Output of a DFT surrogate for possibly hypothetical materials.

Crystal  Symmetry  System  Theory  Remark  Result
orthorhombic LaTi6SbAs8Pt9 (100)  Fdd2, no. 43  -  ML-r²SCAN  -  surface formation energy 1.15 J/m²
amorphous B39Mo32Si29 oxide  -  -  ML-r2SCAN with HSE06's shift  a learned potential made the glass; this method failed a lab check  predicted Tauc gap 4.41 eV
VSn2/AlN (10-10) Schottky junction  -  -  ML-r²SCAN  -  specific interfacial energy 1.98 J/m²
amorphous Mg44Y39Si17 oxide  -  -  ML-r²SCAN  a learned potential made the glass  formation energy per atom (ΔE_f) -3.26 eV per atom
LiY4Ag3S8  Imma  -  ML-HSE  -  optical permittivity ε_opt 5.99
tetragonal CuCd2GaS4  I-42m, no. 121  copper on the cadmium site (Cu_Cd), growth conditions giving the lowest defect formation energy  ML-r2SCAN with HSE06 band edges  further charges may be stable  defect formation energy E^f for a mid-gap Fermi level 0.15 eV
amorphous Y58Al26Sr16 oxide  -  -  ML-r²SCAN  a learned potential made the glass  formation energy per atom (ΔE_f) -3.44 eV per atom
trigonal AlSi3P2  P3_212, no. 153  -  ML-HSE  -  optical permittivity ε_opt 9.8
orthorhombic ZrO(NO3)2 (101)  Pnma, no. 62  -  ML-r²SCAN  -  ionization potential 8.19 eV
monoclinic Pb2C3O8  C2/m, no. 12  thallium substituting for lead (Tl_Pb), growth conditions giving the lowest defect formation energy  ML-r2SCAN+rVV10 with HSE06 band edges  further charges may be stable  defect formation energy E^f for a mid-gap Fermi level -0.13 eV
tetragonal SrBiAlTe4 (101)  P4/nbm, no. 125  from the bulk band edges  ML-r2SCAN+rVV10  -  ionization potential 5.37 eV
RhY2Pd9  P4/mmm  -  ML-r²SCAN  -  Drude plasma frequency 3.42 eV
Rb4Nb3VO12  P63/mmc  -  ML-r²SCAN  -  effective mass of holes 3.20 mₑ
amorphous 85.2La2O3-14.8SiO2 (mol%)  -  -  ML-r2SCAN+rVV10  a learned potential made the glass  Young's modulus (Y) 77 GPa
monoclinic BiNb7O12  C2/m, no. 12  -  ML-r2SCAN+U  -  ΔH_f -2.46 eV per atom
MnNiPd2  I4/mmm  (100) surface  ML-GGA-PBEsol  -  electron work function 4.70 eV
monoclinic Zr3Pd4Sb4  Pm, no. 6  -  ML-r²SCAN  -  intrinsic resistivity at 300 K 78 uOhm cm
rhombohedral Y6MoO12  R-3, no. 148  holmium substituting for molybdenum (Ho_Mo)  ML-r2SCAN with HSE06 band edges  further charges may be stable; 4f levels left out  transition level ε(0/−) measured from the VBM 0.84 eV
1L BiOCl on a Sb (0001) electrode  -  -  ML-r2SCAN+rVV10  -  energy per unit area to separate the interface into unrelaxed slabs 0.24 J/m²
monoclinic Fe2GeB2O8 (10-1)  P2_1/c, no. 14  -  ML-r²SCAN  -  ionization potential 7.25 eV
monoclinic NbSbTe5 (001)  C2/c, no. 15  -  ML-r²SCAN  -  surface formation energy 0.07 J/m²
BaCu2N2  I41/amd  (001) surface  ML-r²SCAN  -  ionization potential 2.68 eV
Ti2SnC  P63/mmc  -  ML-r²SCAN  -  intrinsic resistivity at 300 K 14.4 uOhm cm
CdxMg1−xTe (x = 0.375)/Cd0.375Mg0.625S0.375Te0.625 heterojunction, (001) orientation, at the in-plane lattice constant of CdTe  -  -  ML-HSE06+SOC  this method failed a lab check  conduction-band edge of Cd0.375Mg0.625S0.375Te0.625 above that of Cd0.375Mg0.625Te -0.37 eV